Rough figures, taken from calculations and perturbed at random

Compound & Symmetry & Case & Theory & Remark & Result \\
\hline
2H-MoS2 & P63/mmc & N on S's site next to a vacancy of Mo & approximate HSE & N_S–v_Mo(-1) can rearrange into a lower defect; N_S–v_Mo can rearrange into a lower defect & charge-state transition level (0/-) referenced to the VBM 0.88 eV \\
monoclinic ZrO$_2$ & P2$_1$/c, No. 14 & complex of Si incorporated on the Zr sublattice and a Zr monovacancy & approximate HSE & the host may rearrange around Si_Zr–v_Zr(0); Si_Zr–v_Zr(-4) may not be converged & charge-state transition level (0/4-) referenced to the VBM 1.74 eV \\
C-type Y$_2$O$_3$ & - & O interstitial & approximate HSE & - & charge-state transition level (0/2-) referenced to the VBM 2 eV \\
wurtzite GaN & P6$_3$mc, No. 186 & complex of Li incorporated on the Ga sublattice and the H interstitial & approximate HSE & - & charge-state transition level (0/-) referenced to the VBM 0.1 eV \\
wurtzite AlN & P63mc & S on N's site next to a vacancy of Al & approximate HSE & S_N–v_Al can rearrange into a lower defect & charge-state transition level (+/0) referenced to the VBM 1.54 eV \\
rock-salt MgO & - & complex of the H interstitial and the H interstitial & approximate HSE & - & charge-state transition level (0/2-) referenced to the VBM 6.2 eV \\
β-Ga2O3 & C2/m & C on O's site next to Li on Ga's site & approximate HSE & C_O–Li_Ga(-1) has rearranged away from the named sites; C_O–Li_Ga(-2) has rearranged away from the named sites & charge-state transition level (-/2-) referenced to the VBM 3.31 eV \\
rutile SnO2 & P42/mnm & Zn on Sn's site & approximate HSE & - & charge-state transition level (+/0) referenced to the VBM 0.59 eV \\
monoclinic HfO2 & P21/c & Ti on Hf's site & approximate HSE & - & charge-state transition level (0/-) referenced to the VBM 4.14 eV \\
α-quartz SiO$_2$ & - & complex of Hf incorporated on the Si sublattice and the Li interstitial & approximate HSE & the host may rearrange around Hf_Si–Li_i(-1) & charge-state transition level (+/-) referenced to the VBM 6.09 eV \\
h-BN & P6$_3$/mmc, No. 194 & complex of B on the N site and C incorporated on the N sublattice & approximate HSE & - & charge-state transition level (0/-) referenced to the VBM 3.03 eV \\
c-Si & - & complex of a substitutional Te atom and the O interstitial & approximate HSE & - & charge-state transition level (+/0) referenced to the VBM 1.77 eV \\
bixbyite In$_2$O$_3$ & - & complex of N incorporated on the O sublattice and Zn incorporated on the In sublattice & approximate HSE & - & charge-state transition level (3+/2+) referenced to the VBM 1.43 eV \\
cubic BAs & F-43m & As on B's site next to Be on B's site & approximate HSE & - & charge-state transition level (+/0) referenced to the VBM 1.06 eV \\
anatase TiO2 & I41/amd & Al on Ti's site next to interstitial H & approximate HSE & - & charge-state transition level (+/0) referenced to the VBM 0.86 eV \\
α-Al$_2$O$_3$ & R$\bar{3}$c, No. 167 & complex of an O monovacancy and the H interstitial & approximate HSE & the atom fills the vacancy & charge-state transition level (+/-) referenced to the VBM 7.03 eV \\
diamond (C) & - & substitutional S atom & approximate HSE & - & charge-state transition level (+/0) referenced to the VBM 4.06 eV \\
4H-SiC & P6$_3$mc, No. 186 & S incorporated on the C sublattice & approximate HSE & - & charge-state transition level (2+/+) referenced to the VBM 2.67 eV \\
hafnon (HfSiO$_4$) & - & complex of B incorporated on the Si sublattice and Ti incorporated on the Hf sublattice & approximate HSE & - & charge-state transition level (-/2-) referenced to the VBM 4.47 eV \\
InGaZnO$_4$ & P2/m, No. 10 & complex of the F interstitial and the H interstitial, ordered mixed crystal & approximate HSE & - & charge-state transition level (+/0) referenced to the VBM 0.7 eV \\
hexagonal La2O3 & P-3m1 & Si on La's site next to a vacancy of O & approximate HSE & - & charge-state transition level (2+/+) referenced to the VBM 3.76 eV \\